Estimates, from a fitted model

# ML-estimated band gap [electronvolts]; ML-estimated Debye characteristic temperature [K]
K$_{3}$Al$_{3}$NiTeO$_{9}$ = 4.06 383
La$_{0.21}$Pb$_{0.79}$MnO$_{3}$ = 1.63 382
PrZnPS = 1.54 326
ZnH4P2O8 = 6.66 416
Sn$_{0.4}$Ti$_{0.6}$O$_{2}$ = 3.30 664
KTm(SO4)2 = 7.54 348
BiBr$_{0.51}$I$_{0.49}$ = 0.15 106
Hg7.5As3.68P0.32Cl6 = 1.85 135
K$_{0.55}$Rb$_{0.45}$Sn$_{2}$Br$_{5}$ [I4/mcm] = 3.09 134
BaCN = 3.22 197
Yb$_{0.08}$Dy$_{1.92}$O$_{3}$ = 5.19 391
Al$_{4}$Te$_{3}$S$_{4}$ = 2.41 254
Ba$_{2}$YNbPb$_{3}$O$_{12}$ = 2.47 334
CdSe$_{0.44}$S$_{0.56}$ = 2.01 199
CsLiO = 3.42 199
GaCuSe$_{0.45}$S$_{1.55}$ = 2.28 325